Estimates for ideal, clean interfaces

| Crystal | Theory | Remark | Work of separation [J/m²] |
|---|---|---|---|
| face-centered cubic Al(111)/cubic antiperovskite Na₃OCl(110) junction | ML-r²SCAN+rVV10 | this method failed a lab check: work of separation | 0.68 |
| cubic VH₂(111)/face-centered cubic Pt(110) junction | ML-r²SCAN+rVV10 | - | 3.38 |
| P41212 Ti5Si4(100) on R-3m NaLuS2(0001) | ML-r²SCAN+rVV10 | this method failed a lab check: work of separation | 0.67 |
| rock salt-type BaO(001) covered by Pb(001) | ML-r²SCAN+rVV10 | this method failed a lab check: a work of adhesion's change between two substrates | 0.55 |
| P4/mmm TiAlN2(110) [rock salt (100)] on Cmcm AgCuS(010) | ML-r²SCAN+rVV10 | this method failed a lab check: work of separation | 0.98 |
| monoclinic MoO₂(010)/trigonal Li₂CeP₂(0001) junction | ML-r²SCAN+rVV10 | this method failed a lab check: work of separation | 0.87 |
| Fm-3m Ca(111) on Pmmn RuB2(100) | ML-r²SCAN+rVV10 | - | 2.5 |
| rhombohedral CaMgC₂O₆(101̄4)/trigonal SrMg₂N₂(0001) junction | ML-r²SCAN+rVV10 | - | 0.69 |